Estimates for ideal, clean interfaces

[ML-r²SCAN+rVV10] hexagonal Ti2InN (0001) on a rhombohedral KLaO2 (10-14) substrate (remark: this method failed a lab check: work of separation): ideal work of separation = 0.77 J m⁻²
[ML-r²SCAN+rVV10] R-3m RbHoS2(10-14) on P63/mmc SrAgP(10-10): ideal work of separation = 0.71 J m⁻²